Machine-learning estimates, not calculations

Q: What does surrogate HSE06 give for the (Y_Si + La_Hf) complex in hafnium silicate (HfSiO4) (space group #141) (remark: shallow levels aren't counted)?
A: The (−/2−) charge transition level above the VBM is 1.51 eV.

Q: What does ML-estimated HSE06 give for N on C's site next to Pd on Si's site in 3C-SiC (space group F-43m)?
A: The pair binding energy (isolated defects minus complex) for Fermi level in the middle of the gap is 1.17 eV.

Task: estimate the ML-estimated HSE06 result for the (C_i + Y_Si) complex in β-silicon nitride (remark: shallow levels aren't counted).
Answer: (−/2−) charge transition level above the VBM 4.18 eV

Q: What does surrogate HSE06 give for As on F's site next to Ge on Ca's site in CaF2 (space group Fm-3m)?
A: The pair binding energy (isolated defects minus complex) for Fermi level at the conduction band minimum is 0.38 eV.

Q: What does surrogate HSE06 give for the (Ni_i + v_Si) complex in diamond cubic silicon (space group #227)?
A: The pair binding energy (isolated defects minus complex) for v_Si^- + Ni_i^0 → (v_Si-Ni_i)^- is 1.48 eV.

Q: What does ML-HSE06 give for the (Na_i + v_As) complex in CuAu-I ordered InGaAs2 (space group #115) (alloy with ordered site occupancy) (remark: shallow levels aren't counted)?
A: The (2+/0) charge transition level above the VBM is 0.46 eV.

Task: estimate the surrogate HSE06 result for the (Co_i + Mo_Zr) complex in zircon-type ZrSiO4.
Answer: pair binding energy (isolated defects minus complex) for Mo_Zr^2+ + Co_i^3+ → (Mo_Zr-Co_i)^5+ -1.91 eV

Q: What does surrogate HSE06 give for Ba on Zr's site next to Ti on Zr's site in monoclinic ZrO2 (space group P21/c)?
A: The pair binding energy (isolated defects minus complex) for Ba_Zr^0 + Ti_Zr^0 → (Ba_Zr-Ti_Zr)^0 is 1.01 eV.

Q: What does ML-estimated HSE06 give for the (Mn_Mo + F_S) complex in molybdenite (molybdenum disulfide) (space group #194) (remark: shallow levels aren't counted)?
A: The (0/−) charge transition level above the VBM is 1.15 eV.

Q: What does ML-HSE06 give for the (Ge_Ga + Ga_Zn) complex in IGZO (InGaZnO4) (space group #10) (alloy with ordered site occupancy)?
A: The pair binding energy (isolated defects minus complex) for neutral pair from neutral constituents is -0.35 eV.

Task: estimate the surrogate HSE06 result for the (W_La + Na_La) complex in hexagonal lanthanum oxide (remark: shallow levels aren't counted).
Answer: (−/2−) charge transition level above the VBM 4.5 eV

Task: estimate the surrogate HSE06 result for Al on Ga's site next to Y on Ga's site in beta-Ga2O3 (space group C2/m).
Answer: pair binding energy (isolated defects minus complex) for neutral pair from neutral constituents 0.04 eV

Task: estimate the estimated HSE06 result for the (Co_i + Li_Zn) complex in zinc-blende ZnS.
Answer: pair binding energy (isolated defects minus complex) for Li_Zn^- + Co_i^2+ → (Li_Zn-Co_i)^+ 1.29 eV

Q: What does ML-HSE06 give for Ag on Ce's site next to Li on Ce's site in ceria (CeO2)?
A: The pair binding energy (isolated defects minus complex) for Ag_Ce^3- + Li_Ce^3- → (Ag_Ce-Li_Ce)^6- is -0.65 eV.

Q: What does estimated HSE06 give for the (H_i + Sr_Sc) complex in cubic scandium oxide?
A: The pair binding energy (isolated defects minus complex) for neutral pair from neutral constituents is 5.07 eV.

Task: estimate the estimated HSE06 result for the (Sc_W + Be_W) complex in 2H-tungsten diselenide (space group #194) (remark: shallow levels aren't counted).
Answer: (−/2−) charge transition level above the VBM 0.72 eV

Q: What does ML-estimated HSE06 give for a vacancy of Y next to interstitial Cl in cubic Y2O3 (space group Ia-3) (remark: shallow levels aren't counted)?
A: The (3−/4−) charge transition level above the VBM is 4.05 eV.

Q: What does estimated HSE06 give for the (Fe_i + Ga_Ge) complex in diamond-cubic germanium?
A: The pair binding energy (isolated defects minus complex) for neutral pair from neutral constituents is 0.95 eV.

Q: What does ML-estimated r2SCAN give for Ag migration by the vacancy mechanism in C (space group Fd-3m) (diamond-cubic, on C's site, paired with a vacancy of C, charge -1)?
A: The migration barrier is 8.82 eV.

Q: What does estimated HSE06 give for the (Re_Al + Mg_Al) complex in alpha-alumina (remark: shallow levels aren't counted)?
A: The (0/−) charge transition level above the VBM is 5.14 eV.

Task: estimate the ML-predicted HSE06 result for the (Ga_N + Al_B) complex in c-boron nitride (remark: shallow levels aren't counted).
Answer: (−/2−) charge transition level above the VBM 4.27 eV

Task: estimate the ML-estimated HSE06 result for the (Cu_Mg + As_O) complex in magnesium oxide (MgO) (space group #225).
Answer: pair binding energy (isolated defects minus complex) for As_O^0 + Cu_Mg^0 → (As_O-Cu_Mg)^0 1.44 eV

Q: What does surrogate HSE06 give for W on Hf's site next to interstitial vanadium (V, which isn't a vacancy) in monoclinic HfO2 (space group P21/c)?
A: The pair binding energy (isolated defects minus complex) for W_Hf^+ + vanadium_i^+ → (W_Hf-vanadium_i)^2+ is 0.48 eV.

Task: estimate the surrogate HSE06 result for the (H_i + I_P) complex in cubic gallium phosphide.
Answer: pair binding energy (isolated defects minus complex) for I_P^2+ + H_i^- → (I_P-H_i)^+ 1.34 eV